Surrogate-model predictions for possibly hypothetical materials (not first-principles results)

| Crystal | Symmetry | System | Method | Result |
|---|---|---|---|---|
| hexagonal FeB3F12 | P63/m | temp. 300 K | ML-r²SCAN+U | isotopically pure lattice thermal conductivity 1.3 W/(m K) |
| cubic NbNa3O4 | I-43m | temp. 300 K | ML-r²SCAN | isotopically pure lattice thermal conductivity 3 W/(m K) |
| K2LaYW4O16 | C2/c | at 300 K | ML-r²SCAN | isotopically pure lattice thermal conductivity 1.9 W/(m K) |
| Y2NiBiO8 | C2/c | - | ML-r²SCAN | mean lattice thermal conductivity with one isotope of each element at 300 K by the Boltzmann equation in r2SCAN 6 W/(m K) |
| HoAgGe | F-43m | at 300 K | ML-r²SCAN | isotopically pure lattice thermal conductivity 5 W/(m K) |
| Ga2GeTe | I-42d | - | ML-r²SCAN | mean lattice thermal conductivity with one isotope of each element at 300 K by the Boltzmann equation in r2SCAN 11 W/(m K) |
| monoclinic Zr3P2O8 | P21/c | temp. 300 K | ML-r²SCAN+U | isotopically pure lattice thermal conductivity 6 W/(m K) |
| triclinic Mn3B7O13Br | P-1 | temp. 300 K | ML-r²SCAN+U | isotopically pure lattice thermal conductivity 4 W/(m K) |
| monoclinic HgSnAg2Sb6TeS12 | Cm | - | ML-r²SCAN+rVV10 | mean lattice thermal conductivity with one isotope of each element at 300 K by the Boltzmann equation in r2SCAN 0.6 W/(m K) |
| rhombohedral TaCoNaO4 | R3c | temperature: 300 | ML-r²SCAN | mean lattice thermal conductivity with one isotope of each element at 300 K by the Boltzmann equation in r2SCAN 4 W/(m K) |
| monoclinic SnMg2GeN4 | Pc | temperature: 300 | ML-r²SCAN | mean lattice thermal conductivity with one isotope of each element at 300 K by the Boltzmann equation in r2SCAN 49 W/(m K) |
| Zn3S2Se | P21/c | - | ML-r²SCAN+rVV10 | mean lattice thermal conductivity with one isotope of each element at 300 K by the Boltzmann equation in r2SCAN 10 W/(m K) |
| rhombohedral Mg5TeSe4 | R3m | temp. 300 K | ML-r²SCAN | isotopically pure lattice thermal conductivity 13 W/(m K) |
| orthorhombic HgYTlS3 | Cmcm | temperature: 300 | ML-r²SCAN | mean lattice thermal conductivity with one isotope of each element at 300 K by the Boltzmann equation in r2SCAN 0.7 W/(m K) |
| rhombohedral Sn4TeSeS2 | R3m | - | ML-r²SCAN+rVV10 | mean lattice thermal conductivity with one isotope of each element at 300 K by the Boltzmann equation in r2SCAN 1.1 W/(m K) |
| monoclinic CaP2 | P21/c | temp. 300 K | ML-r²SCAN | isotopically pure lattice thermal conductivity 2.1 W/(m K) |
| YInO3 | R-3 | at 300 K | ML-r²SCAN | isotopically pure lattice thermal conductivity 11 W/(m K) |
| UV2O8 | Pnma | at 300 K | ML-r²SCAN | isotopically pure lattice thermal conductivity 1.8 W/(m K) |
| Rb2NaBiSe4 | I-42m | at 300 K | ML-r²SCAN | isotopically pure lattice thermal conductivity 0.5 W/(m K) |
| HgWO4 | Ibam | at 300 K | ML-r²SCAN | isotopically pure lattice thermal conductivity 2.5 W/(m K) |
| orthorhombic Sn10Tl3Li2Br25 | Cmmm | temp. 300 K | ML-r²SCAN | isotopically pure lattice thermal conductivity 0.30 W/(m K) |
| trigonal Bi4Ga2O9 | P-3c1 | temperature: 300 | ML-r²SCAN | mean lattice thermal conductivity with one isotope of each element at 300 K by the Boltzmann equation in r2SCAN 1.5 W/(m K) |
| triclinic Bi2Ni(H2As2O7)2·2H2O | P-1 | temp. 300 K | ML-r²SCAN+U+rVV10 | isotopically pure lattice thermal conductivity 1.5 W/(m K) |
| monoclinic S2WO4 | Cc | temp. 300 K | ML-r²SCAN | isotopically pure lattice thermal conductivity 2.4 W/(m K) |
| orthorhombic Mg2OS | Pmmn | temp. 300 K | ML-r²SCAN | isotopically pure lattice thermal conductivity 9 W/(m K) |
| orthorhombic SnAsO4 | C2221 | temp. 300 K | ML-r²SCAN+U | isotopically pure lattice thermal conductivity 1.5 W/(m K) |
| monoclinic WHf2O6 | C2/m | temp. 300 K | ML-r²SCAN | isotopically pure lattice thermal conductivity 18 W/(m K) |
| monoclinic Al2LuP3 | Cc | - | ML-r²SCAN | mean lattice thermal conductivity with one isotope of each element at 300 K by the Boltzmann equation in r2SCAN 8 W/(m K) |
| rhombohedral Au3Na2RbP2 | R-3m | temperature: 300 | ML-r²SCAN | mean lattice thermal conductivity with one isotope of each element at 300 K by the Boltzmann equation in r2SCAN 0.8 W/(m K) |
| Gd4Y6Te5O10 | P3m1 | temperature: 300 | ML-r²SCAN | mean lattice thermal conductivity with one isotope of each element at 300 K by the Boltzmann equation in r2SCAN 4 W/(m K) |
| monoclinic Ni3NaO8 | C2/m | temp. 300 K | ML-r²SCAN+U | isotopically pure lattice thermal conductivity 8 W/(m K) |
| wolframite-type WNiO4 | - | - | ML-r²SCAN | mean lattice thermal conductivity with one isotope of each element at 300 K by the Boltzmann equation in r2SCAN 9 W/(m K) |